# Surrogate-model predictions for known or invented materials

HfW2 on InGaAs2(001) by ML-r²SCAN with HSE06 band edges (remark: this method failed a lab check) → n-type Schottky barrier -0.12 eV
Rh3Te2 on diamond(111) by ML-r²SCAN with HSE06 band edges (remark: this method failed a lab check) → n-type Schottky barrier 4.09 eV
Mo2C/Ge (111) Schottky junction by ML-r²SCAN with HSE06 band edges (remark: this method failed a lab check) → n-type Schottky barrier 0.58 eV
ZrOs on InAlAs2(001) by ML-r²SCAN with HSE06 band edges (remark: this method failed a lab check) → n-type Schottky barrier 0.45 eV
NbPtSi/4H-SiC (000-1) Schottky junction by ML-r²SCAN with HSE06 band edges (remark: this method failed a lab check) → n-type Schottky barrier 1.11 eV
Pt5Ga3/3C-SiC (001) Schottky junction by ML-r²SCAN with HSE06 band edges (remark: this method failed a lab check) → n-type Schottky barrier 0.73 eV
HfGa3 on InP(110) by ML-r²SCAN with HSE06 band edges (remark: this method failed a lab check) → n-type Schottky barrier 0.29 eV
ZrMo2/AlN (000-1) Schottky junction by ML-r²SCAN with HSE06 band edges (remark: this method failed a lab check) → n-type Schottky barrier 1.18 eV
Rh2Si/H-terminated diamond (110) Schottky junction by ML-r²SCAN with HSE06 band edges (remark: this method failed a lab check) → n-type Schottky barrier 4.91 eV
FeNi3/CdSe (10-10) Schottky junction by ML-r²SCAN with HSE06 band edges (remark: this method failed a lab check) → n-type Schottky barrier -0.07 eV
ScIr/ZnO (0001) Schottky junction by ML-r²SCAN with HSE06 band edges (remark: this method failed a lab check) → n-type Schottky barrier -0.73 eV
TiH2 on ZnO(0001) by ML-r²SCAN with HSE06 band edges (remark: this method failed a lab check) → n-type Schottky barrier -0.45 eV